{"compound": "Ni₇B₉P₈₄ glass", "method": "ML-r2SCAN meta-GGA", "remark": "a learned potential made the glass", "density [g/cm3]": 3.3}
{"compound": "Ge₃₂Te₅₂Se₁₆ glass", "method": "ML-r²SCAN+rVV10", "remark": "a learned potential made the glass", "formation energy E_f [eV atom⁻¹]": 0.0}
{"compound": "GaSb/In0.9375Al0.0625P on In0.75Al0.25As(001)", "method": "ML-HSE06 with spin–orbit coupling", "remark": "this method failed a lab check", "barrier height for electrons going from GaSb to In₀.₉₃₇₅Al₀.₀₆₂₅P [eV]": -0.5}
{"compound": "Nd₆FeSnGeSe₁₄", "space_group": "P3", "method": "ML-r2SCAN meta-GGA", "effective hole mass [m_e]": 8}